Estimated by a model fitted to DFT

| formula | symmetry | case | functional | result |
|---|---|---|---|---|
| rhombohedral LaAlO3 | R-3c, No. 167 | F in an interstitial position neighboring a substitutional Y impurity at the La site | ML-hybrid DFT (HSE06) | complex binding energy (isolated defects minus complex) for Fermi level in the middle of the gap 0.16 eV |
| ZrSiO4 | I41/amd, No. 141 | Fe in an interstitial position neighboring Be in an interstitial position | surrogate hybrid DFT (HSE06) | complex binding energy (isolated defects minus complex) for Be_i⁺² + Fe_i⁰ -> (Be_i–Fe_i)⁺² 0.48 eV |
| zinc-blende GaAs | F-43m, No. 216 | substitutional Cu impurity at the Ga site neighboring a substitutional Ag impurity at the Ga site | ML-estimated hybrid DFT (HSE06) | complex binding energy (isolated defects minus complex) for Ag_Ga⁻² + Cu_Ga⁻² -> (Ag_Ga–Cu_Ga)⁻⁴ -1.1 eV |
| α-Al2O3 | R-3c | Cl on O's site next to Lu on Al's site | estimated hybrid DFT (HSE06) | complex binding energy (isolated defects minus complex) for neutral pair from neutral constituents 0.53 eV |
| monoclinic ZrO2 | P21/c, No. 14 | C in an interstitial position neighboring a substitutional Ca impurity at the Zr site | estimated hybrid DFT (HSE06) | complex binding energy (isolated defects minus complex) for Fermi level in the middle of the gap 2.45 eV |
| cubic diamond (C) | - | K in an interstitial position neighboring substitutional S | ML-hybrid DFT (HSE06) | complex binding energy (isolated defects minus complex) for S_C⁻¹ + K_i⁺¹ + e⁻ -> (S_C–K_i)⁻¹ 2.9 eV |
| 4H-SiC | - | antisite Si on the C sublattice neighboring a substitutional Lu impurity at the C site | estimated hybrid DFT (HSE06) | complex binding energy (isolated defects minus complex) for Lu_C⁺¹ + Si_C⁰ -> (Lu_C–Si_C)⁺¹ 0.82 eV |
| 2H-MoS2 | - | F in an interstitial position neighboring a substitutional Hf impurity at the Mo site | ML-estimated hybrid DFT (HSE06) | complex binding energy (isolated defects minus complex) for Fermi level at the valence band maximum 0.5 eV |
| zinc-blende GaP | F-43m, No. 216 | substitutional Zn impurity at the Ga site neighboring a substitutional Y impurity at the Ga site | ML-estimated hybrid DFT (HSE06) | complex binding energy (isolated defects minus complex) for Y_Ga⁰ + Zn_Ga⁻¹ -> (Y_Ga–Zn_Ga)⁻¹ 0.04 eV |
| diamond cubic Si | - | Co in an interstitial position neighboring substitutional C | ML-predicted hybrid DFT (HSE06) | complex binding energy (isolated defects minus complex) for neutral pair from neutral constituents 0.08 eV |
| C-type Sc2O3 | - | Li in an interstitial position neighboring a substitutional Al impurity at the Sc site | ML-hybrid DFT (HSE06) | complex binding energy (isolated defects minus complex) for Al_Sc⁰ + Li_i⁻¹ -> (Al_Sc–Li_i)⁻¹ 0.58 eV |
| InGaZnO4 | P2/m, No. 10 | substitutional N impurity at the O site neighboring a substitutional Ge impurity at the In site, ordered mixed crystal | ML-estimated hybrid DFT (HSE06) | complex binding energy (isolated defects minus complex) for neutral pair from neutral constituents 1.48 eV |
| cassiterite (SnO2) | - | substitutional Si impurity at the Sn site neighboring a substitutional Ca impurity at the Sn site | surrogate hybrid DFT (HSE06) | complex binding energy (isolated defects minus complex) for Ca_Sn⁺¹ + Si_Sn⁺¹ -> (Ca_Sn–Si_Sn)⁺² 0.96 eV |
| hexagonal BN | - | H in an interstitial position neighboring a substitutional P impurity at the B site | surrogate hybrid DFT (HSE06) | complex binding energy (isolated defects minus complex) for P_B⁺² + H_i⁺¹ -> (P_B–H_i)⁺³ -1.79 eV |
| anatase TiO2 | I41/amd | Mg on Ti's site next to interstitial Li | ML-estimated hybrid DFT (HSE06) | complex binding energy (isolated defects minus complex) for neutral pair from neutral constituents 2.6 eV |
| monoclinic HfO2 | P21/c, No. 14 | substitutional La impurity at the Hf site neighboring a substitutional In impurity at the Hf site | estimated hybrid DFT (HSE06) | complex binding energy (isolated defects minus complex) for Fermi level at the conduction band minimum -0.06 eV |
| A-La2O3 | - | substitutional Zr impurity at the La site neighboring a substitutional Mg impurity at the La site | ML-estimated hybrid DFT (HSE06) | complex binding energy (isolated defects minus complex) for Mg_La⁻¹ + Zr_La⁻¹ -> (Mg_La–Zr_La)⁻² 0.19 eV |
| wurtzite ZnO | P63mc, No. 186 | vacant O site neighboring a substitutional Sc impurity at the Zn site | ML-estimated hybrid DFT (HSE06) | complex binding energy (isolated defects minus complex) for Sc_Zn⁺¹ + Va_O⁰ -> (Sc_Zn–Va_O)⁺¹ -0.37 eV |
| HfZrO4 | Pc, No. 7 | Fe in an interstitial position neighboring antisite Hf on the O sublattice, ordered mixed crystal | ML-predicted hybrid DFT (HSE06) | complex binding energy (isolated defects minus complex) for Hf_O⁺⁶ + Fe_i⁺² -> (Hf_O–Fe_i)⁺⁸ -0.82 eV |
| β-Si3N4 | P63/m | vacancy of N next to a vacancy of Si | ML-predicted hybrid DFT (HSE06) | complex binding energy (isolated defects minus complex) for Va_N⁺¹ + Va_Si⁻¹ -> (Va_N–Va_Si)⁰ 3.63 eV |
| CuAu-type InGaAs2 | - | Ni in an interstitial position neighboring a substitutional C impurity at the As site, ordered mixed crystal | ML-hybrid DFT (HSE06) | complex binding energy (isolated defects minus complex) for neutral pair from neutral constituents 0.75 eV |
| zinc-blende GaSb | F-43m, No. 216 | substitutional Te impurity at the Sb site neighboring a substitutional Al impurity at the Ga site | estimated hybrid DFT (HSE06) | complex binding energy (isolated defects minus complex) for neutral pair from neutral constituents 0.06 eV |
| wurtzite AlN | P63mc, No. 186 | substitutional Sc impurity at the Al site neighboring a substitutional As impurity at the N site | ML-hybrid DFT (HSE06) | complex binding energy (isolated defects minus complex) for As_N⁰ + Sc_Al⁰ -> (As_N–Sc_Al)⁰ -0.05 eV |
| monoclinic Ga2O3 | - | Mn in an interstitial position neighboring a substitutional Hf impurity at the Ga site | surrogate hybrid DFT (HSE06) | complex binding energy (isolated defects minus complex) for Hf_Ga⁺¹ + Mn_i⁺² -> (Hf_Ga–Mn_i)⁺³ -0.89 eV |